Surrogate-model predictions

Task: estimate the surrogate r2SCAN result for V(O)-mediated S(O) diffusion in BeO [P6₃mc] (wurtzite, charge state +2).
Answer: migration barrier 3.4 eV